Estimates for ideal, clean interfaces

Pm-3m HfRu(100) on Pna21 ZnSiN2(010) | ML-r2SCAN+rVV10 (remark: this method failed a lab check: work of separation) | work of separation: 3.3 J/m²
BeSe (110) covered by MgAg (110) | ML-r2SCAN+rVV10 (remark: this method failed a lab check: work of separation) | work of separation: 0.5 J/m²
R-3m PtCoO2(11-20) on P-3m1 Ti2O(10-10) | ML-r2SCAN+rVV10 | work of separation: 5 J/m²
Sn(100) on Y2SiO5(001) (X2 oxyorthosilicate structure) | ML-r2SCAN+rVV10 (remark: this method failed a lab check: a work of adhesion's change between two substrates) | work of separation: 0.6 J/m²
Fm-3m NiSi2(110) on P42/m PdS(101) | ML-r2SCAN+rVV10 (remark: this method failed a lab check: work of separation) | work of separation: 1.7 J/m²
Fm-3m Ir(110) on P-3m1 ZrSe2(0001) | ML-r2SCAN+rVV10 (remark: this method failed a lab check: work of separation) | work of separation: 1.6 J/m²
Ta3Al2C (100) covered by YB2 (10-11) | ML-r2SCAN+rVV10 | work of separation: 3.9 J/m²
Ba5Nb4O15 (0001) covered by Cs2PtC2 (10-10) | ML-r2SCAN+rVV10 | work of separation: 0.5 J/m²